Estimates from a network trained on simulations for materials that may not exist (not simulated directly).

Calculations on a film of tetragonal TiGa3(101) on tetragonal Zr3GeO8(001) with ML-r2SCAN+rVV10 (remark: this method failed a lab check) yield a work of separation W_sep of 1.68 J/m².
With ML-r2SCAN, we obtain for BeOPb3 in No. 129 a bulk modulus B of 36.1 GPa.